Predictions of a model fitted to DFT.

[ML-DFT-r2SCAN] monoclinic Rb4As2S6 [C2/m] (remark: without LO-TO splitting): highest optical phonon frequency at Γ = 445 1/cm